ML estimates (not first-principles results).

Calculations on the bismuth copper telluride Bi4CuTe7 (P-3m1, #164) with ML-r2SCAN+rVV10 yield a Debye temperature of 145 K.